| formula | symmetry | system | theory | remark | result |
|---|---|---|---|---|---|
| orthorhombic Zr2GaRuNO10 | C222_1 | at 300 K | ML-r²SCAN | - | κL (isotopically pure) 4.0 W/(m·K) |
| orthorhombic FrNbN2 | Cmce | (010) slab | ML-r²SCAN | - | E_surf 0.20 J/m² |
| interface between Ga(010) and PbWO4(001) | - | - | ML-r²SCAN+rVV10 with HSE06 band edges | - | n-type Schottky barrier 1.18 eV |
| Si0.40625Ge0.59375/CdS0.875Se0.125 on Si(001) | - | - | ML-HSE06 + spin-orbit coupling | this method failed a lab check | valence band offset (Si0.40625Ge0.59375 relative to CdS0.875Se0.125) 1.39 eV |
| GaAsHCl | P-3m1 | - | ML-r²SCAN+rVV10 | - | bulk modulus K 23.5 GPa |
| interface between RhO2 and BeTe(001) | - | - | ML-r²SCAN with HSE06 band edges | this method failed a lab check | n-type Schottky barrier 2.49 eV |
| hexagonal FeTa7O19 | P-6c2 | Ta vacancy, in the growth that favours it most | ML-r²SCAN with HSE06 band edges | further charges may be stable | defect formation energy at mid-gap 5.93 eV |
| tetragonal LiBeP | P4/nmm | Sn dopant on a Be site | ML-r²SCAN with HSE06 band edges | further charges may be stable | E(1+/0) - E_VBM 1.02 eV |
| monoclinic Nb12MoO33 | C2 | - | ML-r²SCAN | - | effective mass (holes) 6.2 m_0 |
| Si7Hg4Ge5Bi2Au4 | P4/mmm | (105) surface | ML-r²SCAN | - | workfunction 4.51 eV |
| stannite Cu2BeSnS4 | - | - | ML-r²SCAN+rVV10 | - | bulk modulus K 86 GPa |
| junction between InGaP (68.75% In) and GaAs (substrate: AlAs0.875Sb0.125(001)) | - | - | ML-HSE06 + spin-orbit coupling | this method failed a lab check | valence band offset (In0.6875Ga0.3125P relative to GaAs) -0.47 eV |